ML-DFT-r2SCAN gives Cs16Sc6In3Pt8 in I-4 an imaginary part of the interband dielectric function at 1.25 eV of 11.

ML-r²SCAN+rVV10 predicts that SnNb2O5 in P-1 has an imaginary part of the interband dielectric function at 1.25 eV of 3.6.

ML-DFT-r2SCAN predicts that ScRu6Si4 in P-6m2 has an imaginary part of the interband dielectric function at 1.25 eV of 34.

ML-DFT-r2SCAN gives Sc12Cu5In in Immm an imaginary part of the interband dielectric function at 1.25 eV of 33.

ML-DFT-r2SCAN gives Ca3Ni2Ge4 in Pm-3m an imaginary part of the interband dielectric function at 1.25 eV of 18.

ML-DFT-r2SCAN predicts that Zr2Rh5GaB2 in P4/mbm has an imaginary part of the interband dielectric function at 1.25 eV of 22.

ML-DFT-r2SCAN gives Mg2In8Ga in P4/mmm an imaginary part of the interband dielectric function at 1.25 eV of 53.

ML-DFT-r2SCAN predicts that La9FeBi2Pt24 in Pmm2 has an imaginary part of the interband dielectric function at 1.25 eV of 33.

ML-DFT-r2SCAN gives Ti6ZnIn5 in Cmmm an imaginary part of the interband dielectric function at 1.25 eV of 24.

ML-DFT-r2SCAN predicts that La2MgGa7CoRh3 in P-4m2 has an imaginary part of the interband dielectric function at 1.25 eV of 29.

ML-DFT-r2SCAN gives Sr4CuMn3O12 in Im-3m an imaginary part of the interband dielectric function at 1.25 eV of 4.0.

ML-DFT-r2SCAN gives Rh4Zn3Si in R-3m an imaginary part of the interband dielectric function at 1.25 eV of 16.

ML-DFT-r2SCAN gives Ba3IrTe5 in P63/mcm an imaginary part of the interband dielectric function at 1.25 eV of 2.2.

ML-DFT-r2SCAN gives La3Au2Pt9 in Ibam an imaginary part of the interband dielectric function at 1.25 eV of 32.

ML-DFT-r2SCAN predicts that MgTi2V in P4/mmm has an imaginary part of the interband dielectric function at 1.25 eV of 27.

ML-DFT-r2SCAN predicts that CaRu2GeN in Cmcm has an imaginary part of the interband dielectric function at 1.25 eV of 27.

ML-DFT-r2SCAN gives Ba4AgHf3N12 in C2/m an imaginary part of the interband dielectric function at 1.25 eV of 3.8.

ML-DFT-r2SCAN gives Th4In2CSe in P-3m1 an imaginary part of the interband dielectric function at 1.25 eV of 27.

ML-DFT-r2SCAN gives BaCa12Ga3Ag6 in Imma an imaginary part of the interband dielectric function at 1.25 eV of 23.

ML-DFT-r2SCAN predicts that Si3RuV in C2/m has an imaginary part of the interband dielectric function at 1.25 eV of 17.

ML-DFT-r2SCAN gives Zr2CuPdPt2 in Imma an imaginary part of the interband dielectric function at 1.25 eV of 24.

ML-DFT-r2SCAN predicts that Sr2Pd3AlSn4 in P-4m2 has an imaginary part of the interband dielectric function at 1.25 eV of 17.

ML-DFT-r2SCAN predicts that Mn5Rh in P-62m has an imaginary part of the interband dielectric function at 1.25 eV of 30.

ML-DFT-r2SCAN gives CuZnSbTe in R-3m an imaginary part of the interband dielectric function at 1.25 eV of 12.